Properties predicted by machine learning for materials that may not exist:

orthorhombic YGaTiO<sub>5</sub> (space group Pbam, #55) / ML-r2SCAN+U (remark: without LO-TO splitting) / top zone-centre optical mode: 831 cm-1
orthorhombic Na<sub>3</sub>Cr<sub>4</sub>Cu<sub>5</sub>Te<sub>4</sub>Se<sub>8</sub> (space group Immm, #71) / ML-r2SCAN (remark: without LO-TO splitting) / top zone-centre optical mode: 275 cm-1
orthorhombic CrO(PO<sub>4</sub>) (space group Pnma, #62) / ML-r2SCAN+U (remark: without LO-TO splitting) / top zone-centre optical mode: 1208 cm-1
orthorhombic Li<sub>2</sub>Ca<sub>2</sub>Y<sub>2</sub>V<sub>2</sub>O<sub>11</sub> (space group Cmcm, #63) / ML-r2SCAN (remark: without LO-TO splitting) / top zone-centre optical mode: 930 cm-1
rhombohedral Ca<sub>7</sub>Al(BO<sub>3</sub>)<sub>6</sub> (space group R-3, #148) / ML-r2SCAN (remark: without LO-TO splitting) / top zone-centre optical mode: 1299 cm-1
monoclinic C<sub>6</sub>H<sub>11</sub>N<sub>2</sub>O<sub>4</sub>P (space group Cc, #9) / ML-r2SCAN (remark: without LO-TO splitting) / top zone-centre optical mode: 3403 cm-1
orthorhombic LiSrLaS<sub>3</sub> (space group Pnma, #62) / ML-HSEsol (remark: without LO-TO splitting) / top zone-centre optical mode: 409 cm-1
tetragonal K<sub>2</sub>Rb<sub>2</sub>CdBr<sub>6</sub> (space group P4<sub>1</sub>2<sub>1</sub>2, #92) / ML-r2SCAN+rVV10 (remark: without LO-TO splitting) / top zone-centre optical mode: 169 cm-1
orthorhombic CoNi<sub>6</sub>Ge<sub>16</sub>Rh (space group Pmmm, #47) / ML-r2SCAN (remark: without LO-TO splitting) / top zone-centre optical mode: 286 cm-1
Gd3Sc9C4Cl12 (space group P3m1) / ML-r2SCAN (remark: without LO-TO splitting) / top zone-centre optical mode: 559 cm-1
monoclinic Na<sub>3</sub>Er<sub>2</sub>IrS<sub>6</sub> (space group C2/m, #12) / ML-r2SCAN+rVV10 (remark: without LO-TO splitting) / top zone-centre optical mode: 314 cm-1
orthorhombic CuPtGaO<sub>4</sub> (space group Imma, #74) / ML-r2SCAN (remark: without LO-TO splitting) / top zone-centre optical mode: 638 cm-1
tetragonal SrRu<sub>2</sub>As<sub>2</sub> (space group I4/mmm, #139) / ML-r2SCAN (remark: without LO-TO splitting) / top zone-centre optical mode: 275 cm-1
triclinic Ru<sub>2</sub>H<sub>3</sub>CAsO<sub>3</sub>F<sub>2</sub> (space group P-1, #2) / ML-r2SCAN+rVV10 (remark: without LO-TO splitting) / top zone-centre optical mode: 3222 cm-1
orthorhombic MgGaO(BO<sub>3</sub>) (space group Pnma, #62) / ML-r2SCAN (remark: without LO-TO splitting) / top zone-centre optical mode: 1424 cm-1
Ag3Mg2SbO6 (space group P3112) / ML-r2SCAN (remark: without LO-TO splitting) / top zone-centre optical mode: 681 cm-1
orthorhombic Ag<sub>2</sub>HgGeSe<sub>4</sub> (space group Pmn2<sub>1</sub>, #31) / ML-r2SCAN+rVV10 (remark: without LO-TO splitting) / top zone-centre optical mode: 276 cm-1
rhombohedral Ra<sub>4</sub>HfTi<sub>3</sub>O<sub>12</sub> (space group R-3, #148) / ML-r2SCAN (remark: without LO-TO splitting) / top zone-centre optical mode: 767 cm-1
orthorhombic FeB<sub>2</sub> (space group Pnma, #62) / ML-r2SCAN (remark: without LO-TO splitting) / top zone-centre optical mode: 890 cm-1
tetragonal BiFeF<sub>4</sub> (space group P4/nnc, #126) / ML-r2SCAN0 (remark: without LO-TO splitting) / top zone-centre optical mode: 461 cm-1
orthorhombic SiNCl (space group Pca2<sub>1</sub>, #29) / ML-r2SCAN (remark: without LO-TO splitting) / top zone-centre optical mode: 1040 cm-1
orthorhombic Ge<sub>3</sub>(BO<sub>3</sub>)<sub>2</sub> (space group Pnnm, #58) / ML-r2SCAN+U (remark: without LO-TO splitting) / top zone-centre optical mode: 1401 cm-1
orthorhombic YSbS (space group Pnma, #62) / ML-r2SCAN (remark: without LO-TO splitting) / top zone-centre optical mode: 272 cm-1
Nd3CuGeS7 (space group P63) / ML-r2SCAN (remark: without LO-TO splitting) / top zone-centre optical mode: 424 cm-1